Estimated by a model fitted to DFT

- tetragonal Y2BiO2 (001)/tetragonal InGaP2 (100) [zincblende (110)]: ML-r2SCAN+rVV10 (remark: this method failed a lab check: work of separation) work of separation 1.96 J/m2
- orthorhombic PtGe2 (101)/tetragonal NbPd3 (112): ML-r2SCAN+rVV10 work of separation 2.92 J/m2